Approximate values from a learned model for materials that may not exist.

When Co₂Zn₃SiS₈ (space group P2₁/c, #14) is calculated with ML-r²SCAN, the enthalpy of formation is -0.67 eV/atom.
We ran ML-r²SCAN on SrMg2O3 (space group P21/m) (remark: without LO-TO splitting) and found that its top zone-centre optical mode is 611 1/cm.
When Cd on O's site in Mg2CdO3 (space group Cc) (in the growth that favours it most) is calculated with ML-r²SCAN+rVV10 with HSE06 band edges (remark: further charges may be stable), the ΔHf (EF = E_VBM + Eg/2) is 2.54 eV.
When the (001) surface of Ti2GaMoPd4 (space group P4mm) is calculated with ML-r²SCAN, the surface energy per unit area is 1.65 J m⁻².
We ran ML-r²SCAN+rVV10 on the CuAu(101)/HfSi(210) interface (remark: this method failed a lab check) and found that its work of separation W_sep is 2.72 J m⁻².
When a dilute Zr solute in Ti (space group P63/mmc) is calculated with ML-r²SCAN, the enthalpy of dissolution of the solute from its elemental form is 0.32 eV.
When the Co(101̄0)/ZrNCl monolayer contact is calculated with ML-r²SCAN+rVV10 with HSE06 band edges (remark: this method failed a lab check), the n-type SBH is 0.12 eV.
When Al₂Hf₂C₃O(011̄3) surface (space group P3̄m1, #164) is calculated with ML-r²SCAN, the work function is 3.88 eV.
When F on S's site in BaAg2CrS4 (space group I222) (in the growth that favours it most) is calculated with ML-r²SCAN+rVV10 with HSE06 band edges (remark: further charges may be stable), the ΔHf (EF = E_VBM + Eg/2) is 1.46 eV.
We ran ML-r²SCAN+rVV10 on NiNa₂S₂(101) surface (space group Cmc2₁, #36) and found that its ionization potential (IP) is 3.97 eV.
When Fm3̄m LiI(100) on Pm3̄m SrTiO₃(110) is calculated with ML-r²SCAN+rVV10 (remark: this method failed a lab check), the work of separation W_sep is 0.72 J m⁻².
We ran ML-r²SCAN on ScAuNi4Ge2 (space group R-3m) and found that its predicted band-gap energy is 0.00 eV.